Rough figures, taken from calculations and perturbed at random

cubic carbon (#227), Au hopping between interstitial positions, diamond-cubic, q = -1 / approximate HSE06 / barrier to long-range migration in three dimensions 7.49 eV
o-hafnium oxide (#29), La substituting for Hf next to Zr substituting for Hf / approximate HSE06 (remark: the host may rearrange around La_Hf–Zr_Hf(+1); the host may rearrange around La_Hf(+1)) / binding energy of the complex (La_{Hf}^{•} + Zr_{Hf}^{×} ⇌ (La_{Hf}–Zr_{Hf})^{•}, energy cost of separating the pair) -0.33 eV
cubic scandium oxide (#206), Al substituting for Sc next to an O vacancy defect / approximate HSE06 / binding energy of the complex (neutral defects, energy cost of separating the pair) 1.03 eV
cubic gallium arsenide (#216), Mn hopping between interstitial positions, zinc-blende, q = +1, unpaired electrons: 4 / approximate r2SCAN / barrier to long-range migration in three dimensions 0.49 eV
diamond cubic silicon (#227), Sn at a substitutional site next to the vacancy / approximate HSE06 (remark: the host may rearrange around v_Si(-2)) / binding energy of the complex (Sn_{Si}^{×} + Vac_{Si}′′ ⇌ (Sn_{Si}–Vac_{Si})′′, energy cost of separating the pair) 1.04 eV
monoclinic zirconia, Cl substituting for O next to an O interstitial / approximate HSE06 / double acceptor level (−1/−2) above Ev 5.11 eV
2H-tungsten disulfide, O substituting for S next to H at an interstitial site / approximate HSE06 / binding energy of the complex (neutral defects, energy cost of separating the pair) 0.84 eV
rutile tin dioxide (#136), In substituting for Sn next to an O vacancy defect / approximate HSE06 / binding energy of the complex (neutral defects, energy cost of separating the pair) 2.65 eV
w-aluminum nitride, B substituting for Al next to Sc substituting for Al / approximate HSE06 / binding energy of the complex (Fermi energy at the valence band edge, energy cost of separating the pair) 0.44 eV
wurtzite ZnO (P63mc), Al on Zn's site next to Si on Zn's site / approximate HSE06 / binding energy of the complex (neutral defects, energy cost of separating the pair) -1.31 eV
zircon-type ZrSiO4, F substituting for O next to a Zr vacancy defect / approximate HSE06 (remark: the host may rearrange around v_Zr(0)) / binding energy of the complex (neutral defects, energy cost of separating the pair) 5.76 eV
α-quartz silica, Al substituting for Si next to S substituting for O / approximate HSE06 / donor level (+1/0) below Ec 6.24 eV
zircon-type hafnium silicate, La substituting for Hf next to Y substituting for Hf / approximate HSE06 (remark: a lower state of La_Hf–Y_Hf(+1) may be missing) / donor level (+1/0) above Ev 0.11 eV
beta-Si3N4 (P63/m), Hf on Si's site next to a vacancy of N / approximate HSE06 / binding energy of the complex (Fermi energy at the valence band edge, energy cost of separating the pair) 0.98 eV
α-gallium nitride, Al substituting for Ga next to S substituting for N / approximate HSE06 / binding energy of the complex (neutral defects, energy cost of separating the pair) -0.08 eV
hexagonal La2O3 (P-3m1), Hf on La's site next to interstitial H / approximate HSE06 / binding energy of the complex (Hf_{La}^{•} + H_{i}^{•} ⇌ (Hf_{La}–H_{i})^{••}, energy cost of separating the pair) 0.18 eV